Formula	Symmetry	Functional	Predicted band gap [eV]
In1 Pt1 Ti1 Zr1	#198	ML-DFT-HSE06	0.00
O8 Pd2 Ti3	#186	ML-DFT-HSE06	2.33
Pb2 Sb1 Te8 Y3	#12	ML-DFT-HSE06	1.68
Y3AgCuSnTe6	Cm	ML-DFT-HSE06	0.07
Ca3 Cd4 S8 Sr1	#115	ML-DFT-HSE06	2.75
C<sub>18</sub>H<sub>30</sub>Ag<sub>6</sub>N<sub>4</sub>O<sub>18</sub>Cu<sub>2</sub>	#2	ML-DFT-HSE06	3.75
Ca8 O24 Ta4 Zr3	#221	ML-evGW0	5.22
Gd1 Pa1 Te6 Y3	#157	ML-DFT-HSE06	0.00